Machine-learning estimates for possibly hypothetical materials:

When F-43m CdSe(110) on P21/m V2O5(001) is calculated with ML-r2SCAN+rVV10 (remark: this method failed a lab check), the work of separation is 0.27 J/m².
When the (001) surface of Hf4FeP (P4/mcc) is calculated with ML-RPBE, the adsorption energy of C by RPBE is 0.50 eV.
When MnV₂Si₆ (Fmmm) is calculated with ML-DFT-r2SCAN, the resistivity at 300 K is 46.3 μΩ cm.
We ran ML-DFT-r2SCAN on the (010) surface plane of Sc₂AcPrO₆ (Pmc2₁) (remark: 4f levels left out) and found that its ionization potential is 5.37 eV.
We ran ML-r2SCAN+rVV10 on Mg₆AsPH₁₄C₂₂N₄ (I4̄2m) and found that its estimated band gap is 2.44 eV.
We ran ML-r2SCAN+rVV10 with HSE06 band edges on Ag₂SeO₄ (111) (Fddd) deposited on MgSc₂S₄ (110) (Fd3̄m) and found that its valence offset (film less substrate) is -0.57 eV.
When CrTlCaSe₆ (P3̄1c) is calculated with ML-DFT-r2SCAN (remark: without LO-TO splitting), the highest zone-center phonon is 259 cm-1.
We ran ML-DFT-r2SCAN on La and Sc on each other's sites in LaSc7O12 (C2/c) (charge: 0) and found that its energy to exchange two nearby atoms is 1.54 eV.